| formula | space group | system | theory | remark | result |
|---|---|---|---|---|---|
| Au(001) on MgSiN2(010) (β-NaFeO2 structure) | - | - | ML-r2SCAN+rVV10 with HSE06 band edges | - | Schottky barrier to the conduction band 3.33 eV |
| In3CuGeSe5S4 | I-4 | - | ML-r2SCAN+rVV10 | - | valence-band hole effective mass 2.18 m_e |
| N7 Si4 Sr1 Y1 | P1̄ | - | ML-r2SCAN meta-GGA | - | valence-band hole effective mass 2.13 m_e |
| Mg1 Sb1 V1 | I4/mmm | - | ML-r2SCAN meta-GGA | - | predicted bandgap 0.00 eV |
| amorphous K97Zr3 oxide | - | - | ML-r2SCAN+rVV10 | a learned potential made the glass | formation energy -1.46 eV per atom |
| Ba1 Cu2 Te2 | Fddd | Te vacancy (V_{Te}), optimal growth conditions for forming the defect | ML-r2SCAN with HSE06 band edges | further charges may be stable | E_form (E_F at midgap) 2.68 eV |
| Co3 Mg1 Sb3 Ta2 | Cc | - | ML-r2SCAN meta-GGA | - | conduction-band effective mass 1.79 m_e |
| Au1 Sn4 | I4₁/a | (001) slab | ML-r2SCAN meta-GGA | - | electron work function 4.26 eV |
| Ni₃Zr/HfO₂ stack, with 2 O/nm² at the interface | - | - | ML-r2SCAN meta-GGA | a learned potential made the glass; this method failed a lab check | effective metal work function 4.07 eV |
| LiCuAl2O4 | P-6m2 | neutral O vacancy, O-rich | ML-HSE06 hybrid DFT | - | E_form 5.96 eV |
| melt-quenched amorphous As₂₈Sb₁₃Se₅₉ | - | - | ML-r2SCAN meta-GGA | a learned potential made the glass | static dielectric constant 15.2 |
| I4 Nb1 O1 Rb1 | C2 | - | ML-r2SCAN+rVV10 | - | average lattice thermal conductivity κ_L at 300 K without isotope scattering (Boltzmann transport equation, r2SCAN) 1.00 W/(m K) |